Output of a DFT surrogate for known or invented materials

With ML-r2SCAN, we obtain for MgBe3Po2Te6 in P2_1, #4 an ε∞ (r2SCAN) of 9.5.
With ML-HSE06, we obtain for Ca2NbO3(AsO4) in Cm, #8 an electronic dielectric constant of 3.05.